Estimates for ideal, clean interfaces

| Formula | Theory | Remark | Work of separation [J/m²] |
|---|---|---|---|
| Sc(0001) on W-ended W2B(001) (CuAl2 structure) | surrogate r²SCAN+rVV10 | this method has passed no lab check, and failed one on pairs that react | 4.54 |
| K₂HgO₂(001) on a Sb₂S₃(100) substrate | surrogate r²SCAN+rVV10 | - | 0.26 |